Compound; Symmetry; Functional; Result
tetragonal YHfZr3Mo7; I4mm; ML-DFT-r2SCAN; total density of states (TDOS) at E_F 0.9 per eV per atom
orthorhombic SmFN2; Pnma; ML-DFT-r2SCAN; D_calc 6.4 g/cc